Estimated by a model fitted to DFT

compound, theory, remark, ideal work of separation [J/m^2]
YZn(110) on top of lanthanum oxyorthosilicate (100), ML-r2SCAN+rVV10, this method failed a lab check: work of separation, 1.4
I41/amd Sn(100) on P-3m1 CaCd2Sb2(10-11), ML-r2SCAN+rVV10, this method failed a lab check: work of separation, 0.6
zirconium(0001) on top of Nb3S4(11-20), ML-r2SCAN+rVV10, -, 2.8
thallium iodide (111) on top of silver gallium selenide (110), ML-r2SCAN+rVV10, -, 0.4
I4/mmm Mn3Ga(001) on Pnma NdGaO3(001), ML-r2SCAN+rVV10, this method failed a lab check: work of separation, 2
zinc germanium arsenide (110) on top of lanthanum scandate (100), ML-r2SCAN+rVV10, -, 1.2
Y3Ge5(010) on top of nickel disilicide (110), ML-r2SCAN+rVV10, -, 1.7
potassium(110) on a pseudobrookite-type tantalum(V) nitride (110) substrate, ML-r2SCAN+rVV10, this method failed its lab check, 1
hafnium nitride (100) on top of lithium(110), ML-r2SCAN+rVV10, -, 1.5
R-3m LiPb(10-11) on I4/mcm Ba3SiO5(001), ML-r2SCAN+rVV10, this method failed a lab check: work of separation, 0.7
Fddd TiGe2(111) on Pm-3m YMg(100), ML-r2SCAN+rVV10, -, 3.1
scandium trialuminide (110) on top of calcium sulfide (100), ML-r2SCAN+rVV10, this method failed a lab check: work of separation, 0.9
Zr9S2(001) on top of indium oxyfluoride (011), ML-r2SCAN+rVV10, this method failed a lab check: work of separation, 3.8
silver(001) on a cubic perovskite-type potassium magnesium fluoride (110) substrate, ML-r2SCAN+rVV10, this method failed a lab check: a work of adhesion's change between two substrates, 0.5
TiRu(100) on top of SrAgP(10-10), ML-r2SCAN+rVV10, this method failed a lab check: work of separation, 1.6
diyttrium carbide (10-14) on top of cesium hexachlorostannate (100), ML-r2SCAN+rVV10, this method failed a lab check: work of separation, 1.6
niobium monoxide (100) on top of cobalt(II) oxide (100), ML-r2SCAN+rVV10, this method failed a lab check: work of separation, 3.1
tin(100) on top of scandium diboride (10-11), ML-r2SCAN+rVV10, -, 1.9
Co2FeAl(111) on top of indium(101), ML-r2SCAN+rVV10, -, 2.4
Fm-3m SrCl2(111) on Fm-3m MgO(100), ML-r2SCAN+rVV10, -, 0.2
NiAl(110) on TiO2(001) (anatase structure), ML-r2SCAN+rVV10, this method failed a lab check: a work of adhesion's change between two substrates, 1.2
YZn(110) on top of TmIn3(100), ML-r2SCAN+rVV10, -, 2.1
iron(110) on a C40-type niobium disilicide (0001) substrate, ML-r2SCAN+rVV10, "this method has passed no lab check, and failed one on pairs that react", 4.5
Ni(001) on CoSi(001) (FeSi structure), ML-r2SCAN+rVV10, "this method has passed no lab check, and failed one on pairs that react", 4.1